Surrogate-model predictions for materials that may not exist:

When WTe3 (P21/c) is calculated with ML-r2SCAN+rVV10, the predicted band gap is 0.00 eV.
When W5Ga5Ti6Zr8 (R-3m) is calculated with ML-DFT-r2SCAN, the predicted band gap is 0.00 eV.
We ran ML-DFT-r2SCAN on NiPtPdMg (I-4m2) and found that its predicted band gap is 0.00 eV.
When Ba2TmAlSi2Au4F2 (P4mm) is calculated with ML-DFT-r2SCAN (remark: 4f levels left out), the predicted band gap is 0.00 eV.
We ran ML-r2SCAN+rVV10 on Mn7ZnSe16S7O (P-6) and found that its predicted band gap is 0.00 eV.
We ran ML-DFT-r2SCAN on NbTaO2N2 (P21) and found that its predicted band gap is 2.17 eV.
We ran ML-DFT-r2SCAN on Hf4Sc4IrRh (Amm2) and found that its predicted band gap is 0.00 eV.
When TaSm3O7 (C2221) is calculated with ML-DFT-r2SCAN (remark: 4f levels left out), the predicted band gap is 4.05 eV.